Estimates from a network trained on simulations for known or invented materials.

compound  theory  result
P4/nmm LaCuOS(102) on F-43m InSb(110)  ML-r2SCAN+rVV10 with HSE06 band edges  VBO (LaCuOS − InSb) -0.65 eV
film of rhombohedral RbLuS₂(0001) on rock-salt MgO(100)  ML-r2SCAN+rVV10 with HSE06 band edges  VBO (RbLuS₂ − MgO) 4.24 eV
Fddd RuAl2(101) on P-3m1 CaMg2N2(0001)  ML-r2SCAN+rVV10 with HSE06 band edges  VBO (RuAl₂ − CaMg₂N₂) 1.60 eV
film of monoclinic Ba₂ZnO₃(001) on SiO₂(101) [P4₁2₁2], coincidence cell 2  ML-r2SCAN+rVV10 with HSE06 band edges  VBO (Ba₂ZnO₃ − SiO₂) 2.51 eV
film of monoclinic HfS₃(001) on tetragonal ThOS(001)  ML-r2SCAN+rVV10 with HSE06 band edges  VBO (HfS₃ − ThOS) -0.05 eV
film of tetragonal MgF₂(100) on orthorhombic GeF₂(011)  ML-r2SCAN+rVV10 with HSE06 band edges  VBO (MgF₂ − GeF₂) -3.70 eV
film of tetragonal InGaP₂(112) [zincblende (110)] on orthorhombic Ag₂GeO₃(001)  ML-r2SCAN+rVV10 with HSE06 band edges  VBO (InGaP₂ − Ag₂GeO₃) 0.69 eV
R3m MoS2(0001) on Fm-3m NaCl(100)  ML-r2SCAN+rVV10 with HSE06 band edges  VBO (MoS₂ − NaCl) 1.96 eV